Formula	Symmetry	Case	Functional	Remark	Result
monoclinic TiCoZnSb2	P2_1/m, monoclinic	-	ML-HSE06	-	estimated band gap 0.0 eV
orthorhombic Ti3S4	Pnnm, orthorhombic	-	ML-r2SCAN	-	estimated band gap 0.0 eV
monoclinic V2TaC2	C2/c, monoclinic	(131) surface	ML-r2SCAN	-	work function 4.1 eV
In0.625Ga0.375P0.625Sb0.375/Cd0.8125Mg0.1875S0.875Te0.125 interface, pseudomorphic on InP(001)	-	-	ML-HSE06+SOC	this method failed a lab check	hole barrier from the first layer into the second 1.3 eV